Surrogate-model predictions for possibly hypothetical materials.

When LaGaO3/SrZrO3 on La0.5Bi0.5Al0.25Sc0.75O3(001) is calculated with an ML model of a dielectric-dependent hybrid+SOC (remark: this method failed a lab check), the valence band discontinuity ΔEv (positive if higher in the first layer) is 0.5 eV.